Machine-learning estimates for real and hypothetical materials (not first-principles results).

crystal & space group & theory & reflectivity at 650 nm [%] \\
\hline
CuNi₇Bi₄P₄Pt₈ & P4mm, no. 99 & ML-r²SCAN & 58.3 \\
Na₃Zn₄F₁₂ & Im-3m, no. 229 & ML-r²SCAN & 6.4 \\
BaAu₅Ga₂Sn & P4/mmm, no. 123 & ML-r²SCAN & 63.8 \\
SrHf₆ZnCr₁₆ & Pmmm, no. 47 & ML-r²SCAN & 53.3 \\
Y₆SnAs₂S₃ & C2/m, no. 12 & ML-r²SCAN+rVV10 & 29.1 \\
Zr₆Ir₇Ga₁₆ & Fm-3m, no. 225 & ML-r²SCAN & 51.6 \\
PdZr₅Al₂ & Pbam, no. 55 & ML-r²SCAN & 57.9 \\
Lu₃RhSe₄F₂ & P-62m, no. 189 & ML-r²SCAN & 29.1 \\
LaCuAl2 & Cmcm & ML-r²SCAN & 54.3 \\
Hf₃ScSb₂P₂ & R-3m, no. 166 & ML-r²SCAN & 45.9 \\
Ti₃VPd₁₂ & P4/mmm, no. 123 & ML-r²SCAN & 64.4 \\
La3CuAl3 & C2/m & ML-r²SCAN & 57.7 \\
PdCo₂RuB & P4/mmm, no. 123 & ML-r²SCAN & 63.7 \\
Y₃Zr₃RhTe₂ & P-62m, no. 189 & ML-r²SCAN & 52.6 \\
Cr₁₁Pr₄B₂₀ & Immm, no. 71 & ML-r²SCAN & 51.4 \\
Pt₂Ag₃ & P-3m1, no. 164 & ML-r²SCAN & 68.3 \\